# Machine-learning estimates for possibly hypothetical materials

crystal; method; valence band offset ΔEv (positive if lower in the substrate) [eV]
P42/mnm MnF2(110) on P42/mnm SnO2(100); ML-r²SCAN+rVV10 with HSE06 band edges; 1.26
P42/mnm TiO2(110) on Pm-3m BaSnO3(100); ML-r²SCAN+rVV10 with HSE06 band edges; 0.19
Pna21 bismuth indate (110)/P-421m barium trisulfide (101) heterojunction; ML-r²SCAN+rVV10 with HSE06 band edges; -1.03
I4/mmm Ca4P2O (001)/I41/amd lutetium orthovanadate (110) heterojunction, lattice match 2; ML-r²SCAN+rVV10 with HSE06 band edges; 3.89